Estimates for ideal, clean interfaces

ML-estimated r2SCAN+rVV10 run on Pt3Sn(111)/B-type pentoxide-structured Nb2O5(110) (remark: this method failed a lab check: a work of adhesion's change between two substrates) finished: work of separation = 0.95 J m-2
ML-estimated r2SCAN+rVV10 run on film of trigonal SiO2(10-10) on trigonal BaMg2P2(0001) finished: work of separation = 1.98 J m-2
ML-estimated r2SCAN+rVV10 run on film of orthorhombic GeS(001) on hexagonal SrIn2P2(0001) finished: work of separation = 0.89 J m-2
ML-estimated r2SCAN+rVV10 run on film of tetragonal TmOI(001) on hexagonal SrCuAs(10-10) finished: work of separation = 0.48 J m-2
ML-estimated r2SCAN+rVV10 run on film of cubic CoAl(110) on cubic ZnS(110) (remark: this method failed a lab check: work of separation) finished: work of separation = 1.31 J m-2
ML-estimated r2SCAN+rVV10 run on film of bcc Mo(110) on rhombohedral HgIn(10-14) finished: work of separation = 2.56 J m-2
ML-estimated r2SCAN+rVV10 run on film of orthorhombic VB(111) on loellingite FeAs2(010) (remark: this method failed a lab check: work of separation) finished: work of separation = 2.39 J m-2
ML-estimated r2SCAN+rVV10 run on film of rhombohedral CdCN2(11-20) on perovskite CaSnO3(001) finished: work of separation = 1.3 J m-2
ML-estimated r2SCAN+rVV10 run on I41/a BaAu2O4(100) on Ibam Ba2ZnAs2(010) finished: work of separation = 1.79 J m-2
ML-estimated r2SCAN+rVV10 run on Be(0001)/anti-rutile-structured Ti2N(111) (remark: this method has passed no lab check, and failed one on pairs that react) finished: work of separation = 2.92 J m-2
ML-estimated r2SCAN+rVV10 run on R-3m PtCoO2(0001) on P21/m HfSe3(10-1) (remark: this method failed a lab check: work of separation) finished: work of separation = 3.01 J m-2
ML-estimated r2SCAN+rVV10 run on film of AlB2-type YbSi2(11-20) on cubic AgBr(100) (remark: this method failed a lab check: work of separation) finished: work of separation = 1.05 J m-2
ML-estimated r2SCAN+rVV10 run on film of hexagonal LiPd(0001) on rosiaite-type PbSb2O6(10-11) (remark: this method failed a lab check: work of separation) finished: work of separation = 3.48 J m-2
ML-estimated r2SCAN+rVV10 run on film of orthorhombic NbB(001) on monoclinic Ni3Sn4(20-1) finished: work of separation = 3.19 J m-2
ML-estimated r2SCAN+rVV10 run on film of B2 HoMg(100) on bcc W(111) finished: work of separation = 3.68 J m-2
ML-estimated r2SCAN+rVV10 run on film of trigonal ZrTe2(0001) on cubic Pd3Sn(110) finished: work of separation = 1.44 J m-2
ML-estimated r2SCAN+rVV10 run on film of hexagonal NiSb(10-10) on orthorhombic NiGe(101) finished: work of separation = 1.77 J m-2
ML-estimated r2SCAN+rVV10 run on P42/mnm TaO2(101) on Fd-3m Mg2GeO4(111) (remark: this method failed a lab check: work of separation) finished: work of separation = 3.06 J m-2
ML-estimated r2SCAN+rVV10 run on film of trigonal Ti2O(10-10) on orthorhombic Zr3AlN(001) finished: work of separation = 3.75 J m-2
ML-estimated r2SCAN+rVV10 run on P-4m2 HgCdTe2(100) [zincblende (110)] on I4/mmm OsAl2(110) finished: work of separation = 1.51 J m-2
ML-estimated r2SCAN+rVV10 run on film of half-Heusler LiZnP(110) on orthorhombic RuP2(101) finished: work of separation = 1.48 J m-2
ML-estimated r2SCAN+rVV10 run on Cmcm CaAg(010) on P21/c Ba2Bi2O5(100) (remark: this method failed a lab check: work of separation) finished: work of separation = 1.15 J m-2
ML-estimated r2SCAN+rVV10 run on film of TiSi2(111) (Fddd) on orthorhombic SrCaGe(100) (remark: this method failed a lab check: work of separation) finished: work of separation = 1.29 J m-2
ML-estimated r2SCAN+rVV10 run on film of cubic LaSn3(100) on cubic K2PtCl6(110) (remark: this method failed a lab check: work of separation) finished: work of separation = 1.64 J m-2
ML-estimated r2SCAN+rVV10 run on film of cubic Ti2C(111) on orthorhombic IrSi(010) finished: work of separation = 5.16 J m-2
ML-estimated r2SCAN+rVV10 run on film of cubic Ir3Ge7(110) on fcc Co(100) finished: work of separation = 3.38 J m-2
ML-estimated r2SCAN+rVV10 run on R-3m Ca2Pt3O8(0001) on R-3m RbDyO2(0001) finished: work of separation = 1.01 J m-2
ML-estimated r2SCAN+rVV10 run on P2/c MgWO4(010) on Pnma Sr2Ge(100) finished: work of separation = 0.91 J m-2
ML-estimated r2SCAN+rVV10 run on I4/mcm Nb5Ge3(211) on I41/a BaMoO4(101) (remark: this method failed a lab check: work of separation) finished: work of separation = 1.1 J m-2
ML-estimated r2SCAN+rVV10 run on Pmmn Ag3Sn(001) on P42/mnm MnO2(110) (remark: this method failed a lab check: work of separation) finished: work of separation = 1.37 J m-2
ML-estimated r2SCAN+rVV10 run on film of hcp Os(0001) on cubic PbSe(100) (remark: this method failed a lab check: work of separation) finished: work of separation = 1.78 J m-2
ML-estimated r2SCAN+rVV10 run on Cu(111) on NaF(001) (rock salt structure) (remark: this method failed a lab check: a work of adhesion's change between two substrates) finished: work of separation = 0.38 J m-2